Surrogate-model predictions

4H-SiC (P63mc), Mg on Si's site next to interstitial N
functional: surrogate DFT-HSE06
remark: shallow levels aren't counted
(1+/0) CTL above the VBM: 0.57 eV

monoclinic HfO2 (P21/c, No. 14), arsenic–indium defect pair (As_Hf–In_Hf)
functional: ML-estimated DFT-HSE06
remark: shallow levels aren't counted
(1+/0) CTL above the VBM: 0.5 eV